ordered Mg<sub>0.5</sub>Zn<sub>0.5</sub>Se (I-42d, #122), (110) face, from the bulk band edges by ML-DFT-HSE06 → IP 6.6 eV
Ga (111) (Cmce) on TiNiSn (110) (F-43m) by ML-r2SCAN+rVV10 (remark: this method failed a lab check) → work of interfacial separation 2.6 J m-2
UMnSe<sub>3</sub> (Cmcm, #63) by ML-DFT-r2SCAN → formation energy per atom -1.3 eV/atom
Ag<sub>2</sub>Ti<sub>8</sub>Y<sub>7</sub>S<sub>31</sub> (Pm, #6) by ML-r2SCAN+rVV10 → formation energy per atom -1.6 eV/atom
ordered CsSb<sub>0.25</sub>As<sub>0.75</sub> (P-43m, #215), As–Sb antisite pair, charge: 0 by ML-r2SCAN+rVV10 → energy cost of swapping two nearby atoms 0.1 eV
O2Co13 (C2/m), (31-3) surface by ML-DFT-r2SCAN → WF 4.8 eV
PbZrO<sub>3</sub>–Sr<sub>0.5</sub>Pb<sub>0.5</sub>HfO<sub>3</sub> heterointerface grown on PbZr<sub>0.5</sub>Ti<sub>0.5</sub>O<sub>3</sub>(001) by an ML model of a dielectric-dependent hybrid+SOC (remark: this method failed a lab check) → valence band step from Sr<sub>0.5</sub>Pb<sub>0.5</sub>HfO<sub>3</sub> to PbZrO<sub>3</sub> 0.0 eV
Hf<sub>5</sub>AsS<sub>8</sub> (Pm, #6) by ML-DFT-r2SCAN → bulk modulus K 47 GPa
SnAlGaCdAs<sub>4</sub> (I-4, #82) by ML-DFT-r2SCAN → G 35 GPa
NbPSe (Immm, #71), selenium vacancy diffusion, path: the easiest by ML-r2SCAN on a learned potential's paths → migration energy ΔE<sub>m</sub> 1.4 eV
W<sub>2</sub>NdPrLaN<sub>7</sub> (R3, #146) by ML-DFT-r2SCAN (remark: 4f levels left out) → predicted E<sub>g</sub> 1.4 eV
ordered In<sub>1.5</sub>Ga<sub>0.5</sub>O<sub>3</sub> (Ia-3, #206) by ML-DFT-r2SCAN → CBM effective mass 0.22 m_0
TiRu (110) (Pm-3m) on CuGaS<sub>2</sub> (110) (I-42d) by ML-r2SCAN+rVV10 (remark: this method failed a lab check) → work of interfacial separation 2.5 J m-2
Hf<sub>3</sub>Mo on an amorphous HfO<sub>2</sub> substrate, with 4.5 O/nm² at the interface by ML-DFT-r2SCAN (remark: a learned potential made the glass) → unrelaxed work of separation 3.5 J m-2
In0.125Ga0.875As/Zn0.8125Cd0.1875S0.5625Se0.4375 on GaAs(001) by ML-HSE06+SOC (remark: this method failed a lab check) → valence band step from Zn<sub>0.8125</sub>Cd<sub>0.1875</sub>S<sub>0.5625</sub>Se<sub>0.4375</sub> to In<sub>0.125</sub>Ga<sub>0.875</sub>As 1.2 eV
PrIr4Si4 (P42/n) by ML-DFT-r2SCAN → Drude plasma frequency 2.6 eV
Na (110) (Im-3m) on MgF<sub>2</sub> (100) (P4<sub>2</sub>/mnm) by ML-r2SCAN+rVV10 (remark: this method failed a lab check) → work of interfacial separation 0.4 J m-2
amorphous Ge<sub>30</sub>As<sub>13</sub>Te<sub>22</sub>Se<sub>35</sub> (at.%) by ML-r2SCAN+rVV10 (remark: a learned potential made the glass) → ΔE<sub>form</sub> -0.1 eV/atom
Y3ZnAlS7 (P63), Al on Zn's site by ML-DFT-HSE06 (remark: further charges may be stable) → (+/0) level relative to the valence band maximum 2.5 eV
crystalline ReAlN<sub>2</sub> on an amorphous Al<sub>2</sub>O<sub>3</sub> substrate by ML-DFT-r2SCAN (remark: a learned potential made the glass; this method failed a lab check) → metal gate effective work function 4.2 eV
Li<sub>2</sub>KBO<sub>3</sub> (Pmmn, #59), missing oxygen atom (VO) by ML-DFT-HSE06 (remark: further charges may be stable) → (+/0) level relative to the valence band maximum 3.1 eV
PtFeBa<sub>2</sub>O<sub>6</sub> (P2<sub>1</sub>/c, #14) by ML-r2SCAN+U → Drude plasma frequency 1.3 eV
Hg<sub>4</sub>Zn<sub>6</sub>Rb<sub>2</sub>Fr<sub>3</sub>I<sub>25</sub> (P-1, #2) by ML-G0W0 with spin-orbit coupling → predicted E<sub>g</sub> 3.4 eV
CdTl<sub>2</sub>F<sub>8</sub> (C2/m, #12), (001) face, from the bulk band edges by ML-DFT-HSE06 → IP 10.7 eV